# Values estimated by a neural network for possibly hypothetical materials

- Mg3Co in Pm-3m, no. 221: ML-r2SCAN meta-GGA predicted bandgap 0.00 eV